Machine-learning estimates, not calculations

When the I4/mcm Ni2B(110)/Im-3m Cr(111) interface is calculated with ML-r²SCAN+rVV10, the W_sep is 5.59 J m⁻². When P4/mmm NbIr(101) on P3121 AlPO4(0001) is calculated with ML-r²SCAN+rVV10 (remark: this method failed a lab check: work of separation), the W_sep is 2.1 J m⁻². We ran ML-r²SCAN+rVV10 on the R-3m Ca2Pt3O8(0001)/R-3c GaF3(01-12) interface and found that its W_sep is 0.72 J m⁻². When the R-3m NaInSe2(01-12)/I222 Ag2BaSnS4(100) interface is calculated with ML-r²SCAN+rVV10, the W_sep is 0.95 J m⁻². We ran ML-r²SCAN+rVV10 on the Cmcm CrB(111)/Fm-3m Pd(100) interface and found that its W_sep is 4.13 J m⁻². When the I4/m Ta4N5(100)/Fm-3m Tl2PtCl6(100) interface is calculated with ML-r²SCAN+rVV10 (remark: this method failed a lab check: work of separation), the W_sep is 1.61 J m⁻². When the I41md NbP(101)/R3m InSe(0001) interface is calculated with ML-r²SCAN+rVV10 (remark: this method failed a lab check: work of separation), the W_sep is 0.65 J m⁻². We ran ML-r²SCAN+rVV10 on the F-43m CdSe(111)A/R-3m TlSbTe2(0001) interface and found that its W_sep is 0.35 J m⁻². We ran ML-r²SCAN+rVV10 on the Fm-3m HfC(100)/Fm-3m Li2O(111) interface (remark: this method failed a lab check: work of separation) and found that its W_sep is 0.64 J m⁻². We ran ML-r²SCAN+rVV10 on the Fd-3m ScNi2(110)/Fm-3m Co2MnAl(110) interface and found that its W_sep is 4.04 J m⁻². When the P-6m2 MoP(0001)/Pnma CaZrO3(010) interface is calculated with ML-r²SCAN+rVV10 (remark: this method failed a lab check: work of separation), the W_sep is 2.3 J m⁻². When the Pm-3n Mo3Si(110)/Im-3m Na(110) interface is calculated with ML-r²SCAN+rVV10, the W_sep is 1.54 J m⁻².